Approximate values: calculated results with some random noise added.

Approximate r2SCAN upper bound for the barrier height of long-range 3-D migration for interstitial C diffusion in β-Si$_3$N$_4$ (doubly negative): about 2.51 eV.
This section concerns Sn on Ga's site next to a vacancy of Zn in InGaZnO4 (P2/m, an ordered alloy) (remark: the host may rearrange around v_Zn(0)), whose E$_{bind}$ (positive means attraction) for neutral defects in approximate HSE06 is about 2.6 eV.
With approximate HSE06, the migration barrier in all three dimensions for interstitial K diffusion in bixbyite Sc$_2$O$_3$ (singly positive) is 2.1 eV.
The E$_{bind}$ (positive means attraction) for neutral defects obtained with approximate HSE06 for Al$_\text{Y}$–v$_\text{Y}$ in cubic Y$_2$O$_3$ (Ia$\bar{3}$) (remark: the host may rearrange around Al_Y–v_Y(0)) is 1.0 eV.
In the case of Pb replacing Ge or Si at the interface between Si$_{0.5}$Ge$_{0.5}$ and the Si(110) substrate (1.19×10¹⁴ per cm²) (remark: the alloy is an ordered stand-in), the energy difference ΔE (Si site in the bulk-like region of Si$_{0.5}$Ge$_{0.5}$ minus main interfacial site) from approximate HSE06 is about -0.1 eV.
As for Cr on amorphous Al2O3 (remark: a learned potential made the glass), the unrelaxed work of separation with approximate r2SCAN comes out at 2.70 J m⁻².
Q: What is the approximate r2SCAN GB segregation free energy for niobium in titanium at 600 K? A: -0.26 eV.
